Calculated results with some random noise added

According to approximate HSE06, interstitially diffusing Zr with charge +4 in wurtzite GaN (remark: In r2SCAN a form with the displaced host atom further from the guest, or the host further rearranged, lies up to 0.2 eV below the lowest compact form) has a migration barrier (within the (0 0 1) plane) of 2.26 eV.

At the approximate r2SCAN level, the 0 state of the Ar interstitial in cubic BN shows a migration barrier (in all three dimensions) of 0.96 eV.

At the approximate r2SCAN level, Sn_Ga + V_Ga complex in charge state -2 in GaP (zinc-blende) shows a migration enthalpy (in all three dimensions) of 2.14 eV.

According to approximate r2SCAN, Si_Hf bound to a nearest-neighbour Hf vacancy [-4] in HfO2 (polar orthorhombic) has a migration enthalpy (along [1 0 0]) of 3.09 eV.

According to approximate r2SCAN, migration of interstitial iron in La2O3 (P-3m1) (hexagonal, charge +1, unpaired electrons: 3) has an energy barrier for diffusion (excluding formation) (within the (0 0 1) plane) of 0.49 eV.

At the approximate r2SCAN level, C_O with a neighbouring V_O in charge state 0 in ZrO2 (P21/c) (monoclinic) shows a kinetic barrier to long-range diffusion (along [0 1 0]) of 2.99 eV.

At the approximate r2SCAN level, the -5 state of substitutional Y on the Ge sublattice diffusing with a Ge vacancy in rutile GeO2 (remark: The guest and the vacancy have formal charges of one sign, so they may repel, and be kept together only by the definition) shows a migration energy (within the (1 1 0) plane) of 2.68 eV.

At the approximate HSE06 level, B(i)^+3 in anatase TiO2 shows an energy barrier for diffusion (excluding formation) (in all three dimensions) of 1.15 eV.

According to approximate r2SCAN, interstitial Sn in charge state +4 in HfSiO4 (I41/amd) (zircon-type) has a long-range migration barrier (along [0 0 1]) of 1.35 eV.

At the approximate r2SCAN level, Mg_i^+2 in Hf0.5Zr0.5O2 in hafnia's polar orthorhombic form, with Hf and Zr in alternate (001) planes shows a migration barrier (along [1 0 0]) of 2.44 eV.

According to approximate r2SCAN, S(i) in the -2 charge state in Al2O3 (C2/m) (θ-phase) has a migration barrier (along [0 1 0]) of 1.66 eV.